Estimated by a model fitted to DFT

We ran ML-r2SCAN+rVV10 on body-centered cubic vanadium (100) on top of rhombohedral copper indium oxide (01-12) (remark: this method failed a lab check: work of separation) and found that its interface separation energy is 3.12 J/m².

We ran ML-r2SCAN+rVV10 on lead (111) in contact with V-terminated trivanadium silicide (001) (remark: this method has passed no lab check, and failed one on pairs that react) and found that its work of interfacial separation per unit area is 2.14 J/m².

We ran ML-r2SCAN+rVV10 on tetragonal tungsten monoboride (001) on top of rhombohedral boron (01-12) (remark: this method failed a lab check: work of separation) and found that its interface separation energy is 3.27 J/m².

We ran ML-r2SCAN+rVV10 on orthorhombic chrome carbide (001) on top of rhombohedral Ge4As2Te7 (0001) (remark: this method failed a lab check: work of separation) and found that its interface separation energy is 2.21 J/m².

When hexagonal scandium diboride (10-11) on top of hexagonal niobium nitride (10-11) is calculated with ML-r2SCAN+rVV10, the interface separation energy is 2.98 J/m².

We ran ML-r2SCAN+rVV10 on orthorhombic scandium monosilicide (001) on top of orthorhombic Na2PtO2 (011) (remark: this method failed a lab check: work of separation) and found that its interface separation energy is 0.8 J/m².

When CsCl-type VTc (111) on top of cubic yttrium dihydride (111) is calculated with ML-r2SCAN+rVV10, the interface separation energy is 2.4 J/m².

When monoclinic Hf2Te (100) on top of rhombohedral cadmium chloride (0001) is calculated with ML-r2SCAN+rVV10 (remark: this method failed a lab check: work of separation), the interface separation energy is 0.44 J/m².

We ran ML-r2SCAN+rVV10 on tetragonal NbPd3 (101) on top of orthorhombic scandium monosilicide (111) and found that its interface separation energy is 3.21 J/m².

We ran ML-r2SCAN+rVV10 on α-Al (100) on top of α-BaCu2Se2 (001) (remark: this method failed a lab check: work of separation) and found that its interface separation energy is 1.74 J/m².

When ruthenium aluminide (110) in contact with Al2SiO5 (001) is calculated with ML-r2SCAN+rVV10 (remark: this method failed a lab check: a work of adhesion's change between two substrates), the work of interfacial separation per unit area is 1.19 J/m².

When I4/mmm In(110) on Pbcn AlTaO4(010) is calculated with ML-r2SCAN+rVV10 (remark: this method failed a lab check: work of separation), the interface separation energy is 0.54 J/m².

We ran ML-r2SCAN+rVV10 on Pb(111) on YAlO3(100) (orthorhombic perovskite structure) (remark: this method failed a lab check: a work of adhesion's change between two substrates) and found that its work of interfacial separation per unit area is 0.6 J/m².

When hexagonal hafnium (0001) on top of monoclinic tantalum diantimonide (10-1) is calculated with ML-r2SCAN+rVV10, the interface separation energy is 2.43 J/m².

When I4/mcm V5Si3(101) on Fm-3m Rh(111) is calculated with ML-r2SCAN+rVV10, the interface separation energy is 5.54 J/m².

When Pnma Fe3C(110) on Fm-3m Ag(100) is calculated with ML-r2SCAN+rVV10, the interface separation energy is 2.33 J/m².

When cubic praseodymium hexaboride (111) on top of CaF2-type nickel disilicide (111) is calculated with ML-r2SCAN+rVV10, the interface separation energy is 1.61 J/m².

We ran ML-r2SCAN+rVV10 on Fm-3m HfC(100) on I4/mmm KrF2(101) (remark: this method failed a lab check: work of separation) and found that its interface separation energy is 4.02 J/m².

When hexagonal yttrium diboride (10-11) on top of tetragonal Ca4Sb2O (001) is calculated with ML-r2SCAN+rVV10 (remark: this method failed a lab check: work of separation), the interface separation energy is 1.01 J/m².

We ran ML-r2SCAN+rVV10 on α-Al (100) on top of rhombohedral RbErS2 (0001) (remark: this method failed a lab check: work of separation) and found that its interface separation energy is 0.23 J/m².

When hexagonal Al5C3N (0001) on top of trigonal CaMg2As2 (0001) is calculated with ML-r2SCAN+rVV10, the interface separation energy is 0.65 J/m².

We ran ML-r2SCAN+rVV10 on tetragonal dizirconium silicide (001) on top of cubic BaNbO3 (100) and found that its interface separation energy is 2.97 J/m².

When monoclinic vanadium pentoxide (001) on top of rhombohedral molybdenum disulfide (0001) is calculated with ML-r2SCAN+rVV10, the interface separation energy is 0.22 J/m².

We ran ML-r2SCAN+rVV10 on I41/amd YSi2(001) on Cmce Bi2TeO6(110) (remark: this method failed a lab check: work of separation) and found that its interface separation energy is 2.66 J/m².

When trigonal tantalum hemicarbide (01-11) on top of hexagonal YCu5 (10-10) is calculated with ML-r2SCAN+rVV10, the interface separation energy is 2.9 J/m².

When B2 TbZn (100) on top of cubic germanium (111) is calculated with ML-r2SCAN+rVV10 (remark: this method failed a lab check: work of separation), the interface separation energy is 2.6 J/m².

When half-Heusler YNiSb (110) on top of tetragonal potassium azide (100) is calculated with ML-r2SCAN+rVV10, the interface separation energy is 1.1 J/m².

When L12 trinickel silicide (110) on top of rhombohedral strontium cyanamide (01-12) is calculated with ML-r2SCAN+rVV10 (remark: this method failed a lab check: work of separation), the interface separation energy is 1.22 J/m².

When hexagonal hafnium (0001) on top of hexagonal NbAu2 (10-11) is calculated with ML-r2SCAN+rVV10, the interface separation energy is 4.27 J/m².

We ran ML-r2SCAN+rVV10 on NiAl(110) on Sc2Si2O7(110) (thortveitite structure) (remark: this method failed a lab check: a work of adhesion's change between two substrates) and found that its work of interfacial separation per unit area is 0.78 J/m².

When Im-3m Na(100) on P63/mmc Sr(10-11) is calculated with ML-r2SCAN+rVV10, the interface separation energy is 0.58 J/m².

We ran ML-r2SCAN+rVV10 on hexagonal titanium (10-10) on top of cubic calcium fluoride (110) (remark: this method failed a lab check: work of separation) and found that its interface separation energy is 1.18 J/m².